Machine-learning estimates for real and hypothetical materials.

Task: estimate the ML-r2SCAN+rVV10 result for lead(111)/Hf-terminated orthorhombic perovskite-structured strontium hafnate (101) (remark: this method failed a lab check).
Answer: adhesion energy Wad (capped at twice the metal's surface energy) 0.61 J/m2

Q: What does ML-r2SCAN give for Ba3Ga4Si2 (space group C2/m)?
A: The Young modulus is 96 GPa.

Q: What does ML-r2SCAN give for Sn₂NbDyCa₂O₁₀ (space group Imm2) (remark: 4f moments left out)?
A: The net magnetic moment μ is 0.000 μ_B/atom.

Task: estimate the ML-r2SCAN shifted to the HSE06 gap result for lithium rhodium oxide (Li₅RhO₄) (space group C2/m).
Answer: direct absorption edge (α = 10 μm⁻¹) 2.87 eV

Task: estimate the ML-r2SCAN result for Ru4IrAu3 (space group P4/mmm).
Answer: electronic DOS at the Fermi energy 0.77 per eV per atom

Q: What does ML-r2SCAN give for Ni₂As₆Au₂S₃ (space group R3m)?
A: The single-crystal elastic constant C11 is 114 GPa.

Task: estimate the ML-r2SCAN+rVV10 result for amorphous Ge₂₅As₇S₆₈ (remark: a learned potential made the glass).
Answer: mean bond distance 2.231 Å

Task: estimate the ML-r2SCAN result for palladium gold sulfide (Pd₄AuS) (space group C2/c).
Answer: 450 nm reflectance 50.1 %

Task: estimate the ML-r2SCAN result for zinc strontium yttrium oxide (ZnSr₂Y₆O₁₂) (space group P31m).
Answer: largest piezoelectric shear constant d 4.1 pC/N

Task: estimate the ML-r2SCAN+U result for cadmium cobalt tin fluoride (CdCoSnF₆) (space group P312).
Answer: largest sphere-integrated spin magnetisation 2.66 μ_B

Q: What does ML-r2SCAN give for PdHfCoPt (space group F-43m)?
A: The C_abs/V of a small sphere in water (400–700 nm) is 13.7 μm²/μm³.

Task: estimate the ML-r2SCAN result for RuFeGa₂Ta₂O₁₂ (space group Pna2₁).
Answer: predicted minimum vertical gap between the valence and conduction bands 0.88 eV